Machine-learning estimates, not calculations

| crystal | case | theory | energy gain upon Na_Zn(-1) + Si_O(+1) → Na_Zn–Si_O(0) [eV] |
|---|---|---|---|
| wurtzite ZnO | Si_O substitution beside Na on the Zn site | ML-HSE06 | 1 |